Rough figures, taken from calculations and perturbed at random

| Formula | Symmetry | Case | Functional | Remark | Result |
|---|---|---|---|---|---|
| zinc-blende AlAs | - | first-neighbour pair formed by Be occupying one Al site and Be on the Al sublattice | approximate HSE06 | - | binding energy of the complex formed via Be_Al(-1) + Be_Al(-1) → Be_Al–Be_Al(-2) -0.49 eV |
| alpha-GaN | - | complex of fluorine at a nitrogen site and zinc in place of one gallium atom | approximate HSE06 | - | stabilization energy of the pair in F_N(+2) + Zn_Ga(-1) → F_N–Zn_Ga(+1) 2.12 eV |
| InGaZnO4 | P2/m | N_O substitution next to tin on the gallium site, an ordered alloy | approximate HSE06 | the host may rearrange around N_O–Sn_Ga(+3); N_O(+5) may not be converged | binding energy at E_F = the valence band's top -2.96 eV |
| SiGe, ordered as zinc blende (the real alloy is random) | - | phosphorus on the silicon site paired with phosphorus replacing a silicon atom | approximate HSE06 | P_Si–P_Si can rearrange into a lower defect; P_Si(+1) can rearrange into a lower defect | reaction energy gain for P_Si(+1) + P_Si(+1) + e⁻ → P_Si–P_Si(+1) -0.05 eV |